Output of a DFT surrogate for materials that may not exist (not calculations):

| Crystal | Symmetry | Functional | ħω_p [eV] |
|---|---|---|---|
| MnTaZr$_2$ | P4mm | ML-r2SCAN | 4.1 |